Rough figures, taken from calculations and perturbed at random

monoclinic hafnium oxide in P21/c, #14, Ta_Hf-Ca_Hf associate | approximate DFT-HSE06 | binding energy of the complex (energy cost of separating the pair) for Ca_Hf′′ + Ta_Hf• → (Ca_Hf-Ta_Hf)′: 0.81 eV
ordered Hf0.5Zr0.5O2 in Pc, #7, O_i-H_i associate, ordered alloy | approximate DFT-HSE06 | binding energy of the complex (energy cost of separating the pair) for H_i• + O_i• → (H_i-O_i)••: -0.3 eV
diamond cubic Si in Fd-3m, Sb on Si's site next to Zn on Si's site | approximate DFT-HSE06 | binding energy of the complex (energy cost of separating the pair) for neutral pair from neutral constituents: 1.43 eV
InGaZnO4 in P2/m, Zn on Ga's site next to a vacancy of In, an ordered alloy | approximate DFT-HSE06 (remark: the host may rearrange around Zn_Ga–v_In(-1); Zn_Ga–v_In can rearrange into a lower defect; the host may rearrange around v_In(0)) | binding energy of the complex (energy cost of separating the pair) for Zn_Ga′ + Vac_In× → (Zn_Ga-Vac_In)′: 0.14 eV
cubic boron nitride, H_i-Si_B associate | approximate DFT-HSE06 | binding energy of the complex (energy cost of separating the pair) for EF at the CBM: 2.19 eV
alpha-alumina, H_i-Zr_Al associate | approximate DFT-HSE06 | binding energy of the complex (energy cost of separating the pair) for Zr_Al• + H_i′ → (Zr_Al-H_i)×: 2.19 eV
ZB gallium arsenide, H_i-B_Ga associate | approximate DFT-HSE06 | binding energy of the complex (energy cost of separating the pair) for B_Ga× + H_i• + e⁻ → (B_Ga-H_i)×: 1.4 eV
monoclinic gallium oxide, Ca_Ga-Be_Ga associate | approximate DFT-HSE06 (remark: the host may rearrange around Be_Ga–Ca_Ga(+1)) | binding energy of the complex (energy cost of separating the pair) for Fermi level at the host's own trapped hole's level: 0.98 eV
argutite (germanium dioxide), Si_Ge-Al_Ge associate | approximate DFT-HSE06 | binding energy of the complex (energy cost of separating the pair) for neutral pair from neutral constituents: 0.12 eV
wurtzite gallium nitride, H_i-F_i associate | approximate DFT-HSE06 (remark: F_i–H_i can rearrange into a lower defect; F_i can rearrange into a lower defect) | binding energy of the complex (energy cost of separating the pair) for EF at midgap: 1.83 eV
w-aluminum nitride, S_N-B_Al associate | approximate DFT-HSE06 | binding energy of the complex (energy cost of separating the pair) for B_Al× + S_N• → (B_Al-S_N)•: 0.87 eV
diamond-cubic germanium, Sn_Ge-N_Ge associate | approximate DFT-HSE06 | binding energy of the complex (energy cost of separating the pair) for N_Ge′ + Sn_Ge× → (N_Ge-Sn_Ge)′: 0.45 eV